Approximate values from a learned model for possibly hypothetical materials (not simulated directly).

Calculations on the (131) surface of Nb2ZrF (Cmmm) with ML-r2SCAN yield a work function of 3.7 eV.